Rough figures, taken from calculations and perturbed at random.

Note on PbO on BN: conduction-band offset (top layer minus the bottom layer) with approximate r²SCAN+rVV10 with HSE06 band edges is -0.73 eV.
Going by approximate r²SCAN+rVV10 with HSE06 band edges, the conduction-band offset (top layer minus the bottom layer) for the CdCl2/SnSe2 vdW heterojunction should be about 1.2 eV.
With the approximate r²SCAN+rVV10 with HSE06 band edges functional, the conduction-band offset (top layer minus the bottom layer) for GaS on TiNBr works out to 2.03 eV.
The predicted conduction-band offset (top layer minus the bottom layer) for HfSeS on Mo0.75W0.25Te2, using approximate r²SCAN+rVV10 with HSE06 band edges, is about -0.9 eV.
Question: For WSeS on In2Se3-oct, what is the conduction-band offset (top layer minus the bottom layer) in approximate r²SCAN+rVV10 with HSE06 band edges? Answer: about 1.4 eV.
